K7LaIrTa7O24 (F222) | ML-r2SCAN meta-GGA | V/N: 12.6 A^3/atom
C3Ge4S3Ti2 (C2/c, no. 15) | ML-r2SCAN meta-GGA | V/N: 16.0 A^3/atom
AuNbO5Te (P2_1/c, no. 14) | ML-r2SCAN meta-GGA | V/N: 15.1 A^3/atom
Cl6NpSnTl (P-31c, no. 163) | ML-r2SCAN+U+rVV10 | V/N: 33.6 A^3/atom